Neural-network predictions for known or invented materials (not calculations):

[ML-r²SCAN shifted to the HSE06 gap] orthorhombic HfZn2B2As6Pb2O25 (Pba2): coefficient of direct absorption for 589 nm light = 0.0 per μm
[ML-r²SCAN] SmPt2Ni9 (P-6c2): maximum plasma frequency = 3.98 eV
[ML-HSE06 + SOC] Ga0.1875In0.8125As/Al0.5In0.5As, coherently strained to (001)-oriented InSb: estimated E_g(In0.5Al0.5As) = 0.253 eV
[ML-r²SCAN] monoclinic K2MnNpO4 (P2/m): energy offset ΔE to the next same-spin valence band = 0.193 eV
[ML-r²SCAN] orthorhombic HfCuO2 (Pbcm): C33 = 328 GPa
[ML-HSE06] orthorhombic BaBeI2Br2 (Ibam), lithium incorporated on the beryllium sublattice (Li_Be) (remark: further charges may be stable): transition level ε(0/1-) measured down from the CBM = 3.90 eV
[ML-r²SCAN] hexagonal ZrAg2Zn3 (P6/mmm): reflectance at a wavelength of 450 nm = 45.7 %
[ML-r²SCAN] rhombohedral CaZr(LaO3)2 (R-3): longitudinal acoustic velocity = 5.87 km s⁻¹